Properties predicted by machine learning for materials that may not exist (not calculations):

SrYPt$_{10}$ [Pmmm, no. 47] by ML-DFT-r2SCAN → smallest principal Drude plasma energy ħω_p 4.4 eV
Sr$_{6}$InGe$_{2}$ [Immm, no. 71] by ML-DFT-r2SCAN → average sound velocity 2.3 km s⁻¹
Y$_{3}$Nb$_{2}$SbO$_{12}$ [Imm2, no. 44] by ML-DFT-PBEsol → total magnetic moment per atom 0.00 μB/atom
La$_{3}$PdAu$_{4}$ [P4/mmm, no. 123] by ML-DFT-r2SCAN → ν 0.39
RbLa4AsTe4 [C2/m] by ML-r2SCAN+rVV10 → ρ 5.7 g/cm3
Cd$_{3}$Si$_{2}$GeAs$_{6}$ [Pna2$_{1}$, no. 33] by ML-DFT-r2SCAN → hole effective mass along the c axis 0.4 m_e
AgAuTa$_{2}$Se$_{5}$ [P3m1, no. 156] by ML-r2SCAN+rVV10 → ρ 8.8 g/cm3
SrSb2O6 [P63/mcm] by ML-DFT-r2SCAN → predicted ∂E$_{g}$/∂(ln V) -4.5 eV
HfMn$_{2}$ [Cmcm, no. 63] by ML-DFT-r2SCAN → Young's modulus (Y) 185 GPa
TaPtSn5 [Cmcm] by ML-r2SCAN+rVV10 → reflectance at a wavelength of 450 nm 58 %
Os(0001)/MgWO$_{4}$(010) (wolframite type) by ML-r2SCAN+rVV10 (remark: this method failed a lab check) → wetting angle θ 137 degrees
SrZn3Al4 [P4/mmm] by ML-DFT-r2SCAN → luminous transmittance T$_{lum}$ for a 10 nm thin film 15 %